Compound & Symmetry & Method & Interband ε$_2$ at 5 eV \\
\hline
CuSeS & Cmc2$_1$ & ML-r²SCAN & 5.15 \\
Cr$_4$Ga$_7$Ru$_{21}$PtRh$_3$ & P-1 & ML-r²SCAN & 8.41 \\
Mg$_3$AlIn & Pm-3m & ML-r²SCAN & 1.32 \\
Ca3Mg2ZnCu5Pt3Rh & P-4m2 & ML-r²SCAN & 4.42 \\
La$_2$MnGa$_5$Ni$_6$MoW & C2/m & ML-r²SCAN & 8.09 \\
PdAu$_6$Tl & I4/mmm & ML-r²SCAN & 5.36 \\
HfTa$_3$Sn$_2$C$_2$ & P-1 & ML-r²SCAN & 11.9 \\
Y$_4$ScZn$_5$ & P4/mmm & ML-r²SCAN & 5.50 \\
LaHf2 & Cmcm & ML-r²SCAN & 6.19 \\
Tm5Ir3 & P4/ncc & ML-r²SCAN & 7.37 \\
Ca$_2$Sb$_2$Sn & Immm & ML-r²SCAN & 6.78 \\
Sc2Ni3Si4 & Cmce & ML-r²SCAN & 10.9 \\
Hf$_7$Si$_{11}$Pt$_{22}$ & P-1 & ML-r²SCAN & 9.8 \\
TiFe$_2$Mg & Fm-3m & ML-r²SCAN & 6.92 \\
Zr$_2$InCuRh & P3 & ML-r²SCAN & 10.3 \\
W$_2$Mo$_2$Mn$_3$ & P6/mmm & ML-r²SCAN & 14.8 \\
SrYSi$_2$Ga & P3m1 & ML-r²SCAN & 8.28 \\
Mg2Ir2Zn & P4/mbm & ML-r2SCAN+rVV10 & 7.38 \\
Na$_3$Ge$_2$Si$_2$ & P-6m2 & ML-r²SCAN & 7.12 \\
Ba$_8$RhN$_3$ & R-3m & ML-r2SCAN+rVV10 & 2.98 \\
SrPd3Sb3 & P63/m & ML-r2SCAN+rVV10 & 6.90 \\
PdMo$_6$ & R-3 & ML-r²SCAN & 15.2 \\
NbRuP & Pnma & ML-r²SCAN & 11.1 \\
CaYFeIn & F-43m & ML-r²SCAN & 5.43 \\
Y3TiAl8 & R3m & ML-r²SCAN & 8.7 \\
Ti$_4$Pd$_{15}$Sn & P4/mmm & ML-r²SCAN & 6.26 \\
CeRu2Al10 & Cmcm & ML-r²SCAN & 11.4 \\
PuB$_2$Os$_3$Pd$_3$Au$_9$ & R-3m & ML-r²SCAN & 6.84 \\
Ca2Pd3SiGe4 & I-43m & ML-r²SCAN & 6.93 \\
TiPd$_3$Sb$_{12}$ & P4/mmm & ML-r²SCAN & 5.87 \\
La$_2$Pt$_4$Al$_3$As & Pm & ML-r²SCAN & 8.05 \\
Ca2Ag4InGe3 & P-4m2 & ML-r²SCAN & 5.58 \\